Approximate values from a learned model for known or invented materials:

Q: What does ML-DFT (r2SCAN) give for v_{O}⁰ in O10ThU4 (space group P-4) (O-rich)?
A: The formation energy E_f is 6.2 eV.